Compound, Symmetry, Theory, Predicted band gap [eV]
Ba5ThMg4Be2Bi6Sb2, P1, ML-HSE06 hybrid DFT, 0.63
Cu4PtO5, "Cccm, #66", ML-HSE06 hybrid DFT, 2.28
LiZn8InSe7S3, "P2/m, #10", ML-GW (G0W0 from r2SCAN), 2.40
K4La3InO8, "R-3m, #166", ML-HSE06 hybrid DFT, 3.73
Sr4GeTe2, "I-42d, #122", ML-HSE06 hybrid DFT, 1.51
NaLi3Hf4Ag4F24, "P2_1, #4", ML-HSE06 hybrid DFT, 5.10
Na3Ag9P4O16, "P-4m2, #115", ML-HSE06 hybrid DFT, 1.98
BiInS3, "Pnma, #62", ML-HSE06+D3, 2.15
Be2B2O5, Cc, ML-HSE06 hybrid DFT, 9.40
Y11AuF36, "P1, #1", ML-HSE06 hybrid DFT, 3.39
TiBiBTe, R3m, ML-HSE06 hybrid DFT, 0.00
Rb4AgRuF7, "R-3c, #167", ML-HSE06 hybrid DFT, 3.04
Ba4Zr3TiO12, "Cc, #9", ML-HSE06 hybrid DFT, 4.28
Al3S4, "Fd-3m, #227", ML-HSE06 hybrid DFT, 0.00
YBiTe3, "R-3m, #166", ML-HSE06 hybrid DFT, 1.38
Fr2PbCl6, Fm-3m, ML-HSE06 hybrid DFT, 2.47
C4H5IN4Se2, "P-1, #2", ML-HSE06 hybrid DFT, 2.70
Sr3CaAl8O16, Pba2, ML-HSE06 hybrid DFT, 5.90
Sr6Se5S, "C2/m, #12", ML-HSE06 hybrid DFT, 3.09
BaTiAs2, "P2_1/m, #11", ML-HSE06 hybrid DFT, 0.00
ZrSnPbSe5, "R3, #146", ML-G0W0 with spin-orbit coupling, 1.00
Pb4Ni6Nb19, I23, ML-HSE06 hybrid DFT, 0.00
C22H36N4O12, "P-1, #2", ML-HSE06 hybrid DFT, 4.88
CaLuWSi6, "Pbam, #55", ML-HSE06 hybrid DFT, 0.00
Ca2CeO4, "Pbam, #55", ML-HSE06 hybrid DFT, 4.18
Mg(C5H3O2As2)(As3), P21/c, ML-HSE06 hybrid DFT, 2.31
NiTi8Mn7F48, "Fm-3m, #225", ML-PBE0, 4.45
RaBeSnO3, "P2_12_12_1, #19", ML-HSE06 hybrid DFT, 3.32
CsK4GaO4, Pbca, ML-HSE06 hybrid DFT, 3.92
Na2HgTcCl8, "P-1, #2", ML-HSE06 hybrid DFT, 2.89
half-Heusler TaPtGa, -, ML-HSE06 hybrid DFT, 1.40
Ni3Cl2, "Fdd2, #43", ML-HSE06 hybrid DFT, 0.36